Surrogate-model predictions (not calculations):

tetragonal HoHfAl5Ga5Co7 (P-4m2, no. 115) by ML-r2SCAN meta-GGA => visible light transmittance of a 10 nm film 26.2 %
monoclinic CdPd(SeO3)2 (C2/c, no. 15) by ML-r2SCAN meta-GGA => predicted minimum direct band gap 1.81 eV
Bi2Ti2S7 (P-1) by ML-r2SCAN meta-GGA => calculated density 4.80 g/cm^3
hexagonal BaZr4Ni26Sb4P14 (P-62m, no. 189) by ML-r2SCAN meta-GGA => average volume per atom 13.5 Å³ per atom
orthorhombic MgRhF5 (C2221, no. 20) by ML-r2SCAN meta-GGA => maximum longitudinal piezoelectric strain coefficient 1.4 pC/N
Cs3Ba8AuI3N5 (I-4) by ML-r2SCAN + SOC => VB spin splitting 5.96 meV
orthorhombic Li2Pa3NbGa6 (Cmmm, no. 65) by ML-r2SCAN meta-GGA => Young's modulus (Y) 131 GPa
cubic InAl3P4 (P-43m, no. 215), (210) facet by ML-r2SCAN meta-GGA => tensile surface stress τ averaged over in-plane directions 1.00 N/m
hexagonal YTiNb2S6 (P6322, no. 182) by ML-r2SCAN meta-GGA => reflectivity for light of wavelength 550 nm 36.6 %
monoclinic Ca2Ti11Si2O28 (C2/m, no. 12), at 300 K by ML-r2SCAN+U => median speed of heat-carrying phonons 3.25 km s⁻¹
monoclinic Sc3Zr2TaN6 (C2/m, no. 12) by ML-r2SCAN meta-GGA => visible light transmittance of a 10 nm film 75.1 %
FeRu4Mn5 (P4/mmm) by ML-r2SCAN meta-GGA => Debye characteristic temperature 469 K
monoclinic KLiCeSe3 (P21/m, no. 11) by ML-r2SCAN shifted to the HSE06 gap => 589 nm refractive index 2.95
orthorhombic Sr3YMnCrO8 (Amm2, no. 38) by ML-r2SCAN+U and HSE06 => highest longitudinal piezoelectric constant e 0.36 C/m2
orthorhombic FrLuF4 (Cmcm, no. 63) by ML-r2SCAN shifted to the HSE06 gap => V-number 91
triclinic RbVO2(IO3)2 (P-1, no. 2), at 300 K by ML-r2SCAN meta-GGA => median speed of heat-carrying phonons 1.64 km s⁻¹